Estimates from a network trained on simulations for possibly hypothetical materials (not first-principles results)

amorphous SiO2/HfO2 with an oxide layer of 75% Cs and 25% La by ML-r²SCAN (remark: a learned potential made the glass; this method failed a lab check; the HfO2 is largely crystalline) -> Vth shift -1.866 V
SiO2/HfO2 (amorphous, oxide dipole layer with La/Ca = 75/25) by ML-r²SCAN (remark: a learned potential made the glass; this method failed a lab check; the HfO2 is largely crystalline) -> Vth shift -0.736 V
SiO2/HfO2 (amorphous, oxide dipole layer with Pd/Ta = 75/25) by ML-r²SCAN (remark: a learned potential made the glass; this method failed a lab check; the HfO2 is largely crystalline) -> Vth shift -0.427 V
amorphous SiO2/HfO2 with an oxide layer of 75% Yb and 25% C by ML-r²SCAN (remark: a learned potential made the glass; this method failed a lab check; the HfO2 is largely crystalline) -> Vth shift -0.264 V
amorphous SiO2/HfO2 with an oxide layer of 75% V and 25% Yb by ML-r²SCAN (remark: a learned potential made the glass; this method failed a lab check; the HfO2 is largely crystalline) -> Vth shift -0.154 V
SiO2/HfO2 (amorphous, oxide dipole layer with In/Sc = 50/50) by ML-r²SCAN (remark: a learned potential made the glass; this method failed a lab check; the HfO2 is largely crystalline) -> Vth shift -0.121 V
SiO2/HfO2 (amorphous, oxide dipole layer with Sm/V = 75/25) by ML-r²SCAN (remark: a learned potential made the glass; this method failed a lab check; the HfO2 is largely crystalline) -> Vth shift -0.378 V
SiO2/HfO2 (amorphous, oxide dipole layer with Rb/Ti = 50/50) by ML-r²SCAN (remark: a learned potential made the glass; this method failed a lab check; the HfO2 is largely crystalline) -> Vth shift -1.126 V
amorphous SiO2/HfO2 with an oxide layer of 50% Ag and 50% Sr by ML-r²SCAN (remark: a learned potential made the glass; this method failed a lab check; the HfO2 is largely crystalline) -> Vth shift -1.169 V
SiO2/HfO2 (amorphous, oxide dipole layer with Gd/Sc = 75/25) by ML-r²SCAN (remark: a learned potential made the glass; this method failed a lab check; the HfO2 is largely crystalline) -> Vth shift -0.380 V
SiO2/HfO2 (amorphous, oxide dipole layer with La/Lu = 75/25) by ML-r²SCAN (remark: a learned potential made the glass; this method failed a lab check; the HfO2 is largely crystalline) -> Vth shift -0.544 V
amorphous SiO2/HfO2 with an oxide layer of Cs, at 3.6×10¹⁴ cations/cm² by ML-r²SCAN (remark: a learned potential made the glass; this method failed a lab check; the HfO2 is largely crystalline) -> Vth shift -2.185 V
SiO2/HfO2 (amorphous, oxide dipole layer with Th/Ca = 75/25) by ML-r²SCAN (remark: a learned potential made the glass; this method failed a lab check; the HfO2 is largely crystalline) -> Vth shift -0.536 V
SiO2/HfO2 (amorphous, oxide dipole layer with Pb/Ge = 75/25) by ML-r²SCAN (remark: a learned potential made the glass; this method failed a lab check; the HfO2 is largely crystalline) -> Vth shift -0.790 V
SiO2/HfO2 (amorphous, oxide dipole layer with Nb/Ti = 75/25) by ML-r²SCAN (remark: a learned potential made the glass; this method failed a lab check; the HfO2 is largely crystalline) -> Vth shift -0.198 V
SiO2/HfO2 (amorphous, oxide dipole layer with Ac/Sc = 50/50) by ML-r²SCAN (remark: a learned potential made the glass; this method failed a lab check; the HfO2 is largely crystalline) -> Vth shift -0.413 V